Every entry in this file is a machine-learned estimate of what the listed functional would return, not a calculated or measured result. Some random noise has been added.

The work of separation that surrogate r2SCAN+rVV10 assigns to Ir(111) in contact with Pt-ended PtCoO2(0001) (delafossite structure) across an interface containing 6.3e14 atoms/cm² of P (remark: this method has passed no lab check, and failed one on pairs that react) is 3.5 J/m².
In surrogate r2SCAN+rVV10, the interfacial work of separation associated with Re(0001) on TaN-ended TaN(11-21) (ε-TaN structure) with 7.6 C atoms per square nanometre between them (remark: this method has passed no lab check, and failed one on pairs that react) is 3.3 J/m².
Surrogate r2SCAN+rVV10 predicts the relaxed separation work for a layer of Ba(110) on a substrate of rock salt-type VC(110) with F at an areal density of 4.6 nm^-2 sandwiched between them (remark: this method has passed no lab check, and failed one on pairs that react) to be 2.22 J/m².
For the TiN(001)/LaPO4(010) (monazite structure) junction incorporating 4.6e14 F atoms per square centimetre (remark: not checked against measurements), the work of adhesion (energy per area to part the interface into relaxed surfaces, leaving the impurity where the energy is lower) at the surrogate r2SCAN level of theory is 0.7 J/m2.
For the In(101)/β-YF3-type YF3(111) interface with 1.31 ML of Cl (remark: this method failed a lab check: a work of adhesion's change between two substrates), the relaxed separation work expected from surrogate r2SCAN+rVV10 is about 0.5 J/m².
